Surrogate-model predictions

According to estimated r2SCAN+rVV10, a film of In(101) [I4/mmm] on TiSi2(001) [Cmcm] has a W_sep of 1.4 J/m^2.

According to estimated r2SCAN+rVV10, Fm-3m Th(100) on R-3m KLaO2(10-14) (remark: this method failed a lab check: work of separation) has a W_sep of 0.8 J/m^2.